Neural-network predictions for materials that may not exist (not simulated directly)

1. cubic AlP(110)/orthorhombic V₂MoO₈(010): ML-r2SCAN+rVV10 (remark: this method failed a lab check) interface separation energy 1.97 J/m2
2. NiPd₂ZnIn₄ in P1̄, no. 2: ML-r²SCAN plasma energy ħω_p 5.67 eV